Predictions of a model fitted to DFT for possibly hypothetical materials

With ML-hybrid DFT (HSE06), we obtain for monoclinic Cs3 Rb1 Se6 Th2 (C2/m) a predicted electronic band gap of 3.12 eV. Calculations on amorphous Al0.7Ga0.3O1.5 on In2AsP with ML-r2SCAN with hybrid band edges (remark: a learned potential made the glass; this method failed a lab check) yield a conduction band offset (insulator minus the semiconductor) of 2.27 eV. With ML-r2SCAN+rVV10 with HSE06 band edges, we obtain for a Ba(110) coating on TiO₂(001) (anatase type) a Schottky barrier height for electrons of -0.07 eV. Calculations on the In_Ti + Ti_In antisite pair in monoclinic In1 Ti3 (P2₁/m) (charge: 0) with ML-DFT (r2SCAN) yield a swap energy ΔE_swap for two nearby atoms of 1.02 eV. With ML-r2SCAN with HSE06 band edges, we obtain for ScAl3 on c-BN(110) (remark: this method failed a lab check) a Schottky barrier height for electrons of 2.67 eV. Calculations on triclinic Ba6 Gd1 La3 O12 (P1̄) with ML-hybrid DFT (HSE06) yield an optical dielectric constant of 3.73. With ML-DFT (r2SCAN), we obtain for Pd2Ga (P-62m) a bulk resistivity at room temperature of 11.8 micro-ohm cm. Calculations on triclinic Cr1 Mo1 N2 (P1̄) with ML-DFT (r2SCAN) yield a ΔH_f of -0.62 eV/atom. With ML-hybrid DFT (HSE06), we obtain for orthorhombic Au1 In1 S2 (Pna2₁) (remark: without LO-TO splitting) a top zone-centre optical mode of 372 cm⁻¹. With ML-r2SCAN+rVV10, we obtain for a-Ga–In–Zr–O (20.7 at.% Ga, 14.1 at.% In, 4.3 at.% Zr and 60.9 at.% O) (remark: a learned potential made the glass) a volumetric mass density of 5.89 g/cc. With ML-hybrid DFT (HSE06), we obtain for orthorhombic Be1 H4 Na2 (Pnma) a predicted electronic band gap of 5.99 eV. With ML-hybrid DFT (HSE06), we obtain for C14H13IN2NiS (P-1) a predicted electronic band gap of 3.13 eV.